Learned estimates of DFT results for real and hypothetical materials:

- Ta2CoNiBe2Zn2 (space group P-4m2): ML-r2SCAN cohesive energy 4.6 eV/atom
- C24H20O4 (space group I-42m, tetragonal): ML-r2SCAN+rVV10 cohesive energy 5.2 eV/atom
- C12H8N2O6U (space group Cc, monoclinic): ML-r2SCAN+rVV10 cohesive energy 5.6 eV/atom
- ZrTaSi (space group Pnma): ML-r2SCAN cohesive energy 6.9 eV/atom
- Ag5Tl3 intermetallic (space group Fmm2, orthorhombic): ML-r2SCAN cohesive energy 2.5 eV/atom
- Nb3SBr4Cl3 (space group P3m1, trigonal): ML-r2SCAN+rVV10 cohesive energy 4.4 eV/atom
- Cr2HgPbIO10 (space group P1, triclinic): ML-r2SCAN cohesive energy 3.8 eV/atom
- AgY4P3Se2 (space group R3m, rhombohedral): ML-r2SCAN+rVV10 cohesive energy 5.4 eV/atom
- TiThRuSi (titanium thorium ruthenium silicide) (space group P4/nmm, tetragonal): ML-r2SCAN cohesive energy 6.1 eV/atom
- NiSn4Te2AuSe2 (space group Cc, monoclinic): ML-r2SCAN cohesive energy 3.3 eV/atom
- Au2SnFe intermetallic (space group R-3m, rhombohedral): ML-r2SCAN cohesive energy 3.6 eV/atom
- Al16V12Si4As7C8 (space group P-6m2, hexagonal): ML-r2SCAN cohesive energy 5.0 eV/atom
- HoRh2Sn intermetallic (space group I4/mmm, tetragonal): ML-r2SCAN cohesive energy 5.5 eV/atom
- IrRhPd intermetallic (space group Cm, monoclinic): ML-r2SCAN cohesive energy 5.5 eV/atom
- CoOs3As4 (cobalt osmium arsenide) (space group Im-3m, cubic): ML-r2SCAN cohesive energy 4.9 eV/atom
- BaPdSb3 (barium palladium antimonide) (space group Pmn21, orthorhombic): ML-r2SCAN+rVV10 cohesive energy 3.7 eV/atom
- Cr5AgW6 intermetallic (space group Immm, orthorhombic): ML-r2SCAN cohesive energy 5.4 eV/atom
- Sr2Rh3Ga9 intermetallic (space group Pc, monoclinic): ML-r2SCAN cohesive energy 3.8 eV/atom
- TiTa3Cu3 intermetallic (space group P21/m, monoclinic): ML-r2SCAN cohesive energy 5.8 eV/atom
- MgSnSi2S6 (space group C2/c, monoclinic): ML-r2SCAN cohesive energy 4.1 eV/atom
- SrPt2PdAl intermetallic (space group I-4m2, tetragonal): ML-r2SCAN cohesive energy 5.0 eV/atom
- Nb7TaMo12O48 (niobium tantalum molybdenum oxide) (space group P1, triclinic): ML-r2SCAN cohesive energy 6.2 eV/atom
- Ga4GeSb2Se (space group I-42m, tetragonal): ML-r2SCAN cohesive energy 3.1 eV/atom
- Mg5RhZn4 (space group Pnnm): ML-r2SCAN cohesive energy 2.2 eV/atom